Estimates from a network trained on simulations for materials that may not exist.

With ML-r2SCAN with hybrid band edges, we obtain for Nb0.6Hf0.4O2.3 on a GaN substrate (remark: a learned potential made the glass; this method failed a lab check) a conduction band step from the semiconductor to the insulator of 0.98 eV.

Calculations on amorphous Se0.33Ge0.31Si0.22S0.14 with ML-r2SCAN+D3 (remark: a learned potential made the glass) yield an estimated bandgap without tail states of 1.58 eV.

With ML-r²SCAN, we obtain for Ba4Mg3 [I4/mmm, tetragonal] an estimated energy gap of 0.00 eV.

With ML-r²SCAN, we obtain for Mg in contact with CdS(10-10) an interfacial energy per unit area (γ_int) of -1.60 J/m2.